Estimates from a network trained on simulations for possibly hypothetical materials (not first-principles results):

ML-r2SCAN run on Cd3Te2I2 (Cmm2) finished: electronic dielectric permittivity ε_el (r2SCAN meta-GGA) = 5.61
ML-r2SCAN run on RbTmSe2 (R-3m) finished: ion-clamped dielectric constant = 4.93
ML-r2SCAN run on PbNd3Sn3TaO14 (C2/c) finished: ion-clamped dielectric constant = 4.71
ML-r2SCAN and r2SCAN+rVV10 run on TcBTeO8 (C222) finished: ion-clamped dielectric constant = 3.59